{"compound": "amorphous Ta60Y40 oxynitride with 50% N", "method": "ML-r²SCAN", "remark": "a learned potential made the glass", "εs": 23.7}
{"compound": "HgZn3O4", "space_group": "Pmn21", "system": "(120) surface", "method": "ML-r²SCAN", "surface energy [J m⁻²]": 0.87}
{"compound": "Zr₆Si₂B", "space_group": "P6̄2m, hexagonal", "method": "ML-r²SCAN", "r2SCAN plasma frequency [eV]": 3.01}
{"compound": "(100) PdTi₄S₈ surface", "space_group": "F4̄3m, cubic", "method": "ML-r²SCAN+D4", "surface energy [J m⁻²]": 0.40}
{"compound": "amorphous Si72Ta17H7O4 at 2.135 g/cm³", "method": "ML-r²SCAN", "remark": "a learned potential made the glass", "εs": 16.5}
{"compound": "rhodium diarsenide", "space_group": "P2₁/c, monoclinic", "method": "ML-r²SCAN", "static relative permittivity": 30.7}
{"compound": "Li₂SnTe₂Se", "space_group": "Cmc2₁, orthorhombic", "system": "Te-site Br, defect formation energy minimized over growth conditions", "method": "ML-r²SCAN+rVV10 with HSE06 band edges", "remark": "further charges may be stable", "defect formation enthalpy with the Fermi energy at midgap [eV]": 0.91}
{"compound": "GdV₅Se₅O₉", "space_group": "P4₂/mbc, tetragonal", "method": "ML-r²SCAN+U", "remark": "without LO-TO splitting", "highest optical phonon frequency at Γ [cm^-1]": 833}
{"compound": "Rb₆Mn₅Cu₁₀Te₆S₁₂", "space_group": "I4/mmm, tetragonal", "method": "ML-r²SCAN+rVV10", "formation energy from the elements [eV/atom]": -0.73}
{"compound": "CsMnH₃", "space_group": "R3̄m, rhombohedral", "method": "ML-r²SCAN", "effective mass of a hole (m*h) [mₑ]": 5.7}
{"compound": "Ba₂NiTe₂Ru", "space_group": "Pmm2, orthorhombic", "method": "ML-r²SCAN", "room-temperature resistivity [μΩ-cm]": 84}
{"compound": "amorphous Nb85C15 at 2.503 g/cm³", "method": "ML-r²SCAN+rVV10", "remark": "a learned potential made the glass", "E_form [eV/atom]": 0.15}
{"compound": "SrHfₓSn₁₋ₓO₃ (x = 0.5)/KTaO₃ heterojunction on PrGaO₃(001)", "method": "an ML model of a dielectric-dependent hybrid + SOC", "remark": "this method failed a lab check", "conduction band offset (second layer relative to the first layer) [eV]": -2.84}
{"compound": "CaBe₅Sb₄P₄", "space_group": "Pc, monoclinic", "method": "ML-r²SCAN+rVV10", "effective mass of a hole (m*h) [mₑ]": 0.312}
{"compound": "(210) Nd₂O(TeO₃)₂ surface", "space_group": "P4₂/ncm, tetragonal", "method": "ML-r²SCAN", "surface energy [J m⁻²]": 0.64}
{"compound": "Na₅AlSiSe₂", "space_group": "P3̄m1, trigonal", "method": "ML-r²SCAN", "B0 [GPa]": 25.1}
{"compound": "Nd (0001) grown on AlInAs₂ (001) [zincblende (100)]", "method": "ML-r²SCAN+rVV10", "remark": "this method failed a lab check", "ideal work of separation (W_sep) [J m⁻²]": 2.22}
{"compound": "Sb (011̄5) grown on MnBi (101̄1)", "method": "ML-r²SCAN+rVV10", "remark": "this method failed a lab check", "ideal work of separation (W_sep) [J m⁻²]": 1.05}
{"compound": "CaYIn2Ag15", "space_group": "R-3m", "method": "ML-r²SCAN", "room-temperature resistivity [μΩ-cm]": 16.4}
{"compound": "amorphous As14Ge11Se75", "method": "ML-r²SCAN with HSE06's shift", "remark": "a learned potential made the glass; this method failed a lab check", "predicted Eg (Tauc) [eV]": 1.67}
{"compound": "bilayer of Na₂MgSe₂O₆(H₂O)₂", "method": "ML-r²SCAN+rVV10", "remark": "this method failed a lab check", "work of adhesion (Wad) [J m⁻²]": 0.363}
{"compound": "Y₂Ga₄Ge₄S₁₄O₃", "space_group": "P4bm, tetragonal", "method": "ML-r²SCAN", "average electron effective mass [mₑ]": 0.80}
{"compound": "V3Co4Zn4", "space_group": "Immm", "system": "(103) surface", "method": "ML-r²SCAN", "workfunction [eV]": 4.41}
{"compound": "Ca₂SrN₂", "space_group": "I4/mmm, tetragonal", "method": "ML-r²SCAN", "static relative permittivity": 29.1}